Estimates, from a fitted model

Columns: ML-estimated polycrystalline bulk modulus [GPa]; ML-estimated Debye temperature [K]; ML-estimated nanoindentation hardness [gigapascals]
Sc$_6$O$_5$ | 160 629 8.3
Sc0.9Mg0.1WN3 | 160 435 10.0
Fe$_2$Ge$_3$P$_2$O$_{11}$ | 68 402 5.6
Zn0.96Fe0.0288Co0.0012Ba0.01CO3 [R-3c] | 130 527 3.99
CaAsO2F3 | 51 361 3.00
Ba$_{11}$Sr$_2$ZrO$_{15}$ | 77 302 4.58
NbPt | 250 363 4.58
Sc$_2$O | 120 538 6.8
Mg$_5$As$_4$ | 50 315 2.71
Mg3Fe4C3O15 | 140 593 6.5
Hf3WTa8 | 170 232 4.33
Y$_{0.9}$La$_{0.1}$Te | 64 203 2.02
Sb$_{1.9}$As$_{0.1}$O$_3$ [Pccn] | 29 262 2.82
AlBS | 100 614 8.5
Gd$_3$B$_2$Al$_3$O$_{12}$ | 170 588 12.3
Ba2Si2HgMoO10 | 70 328 4.44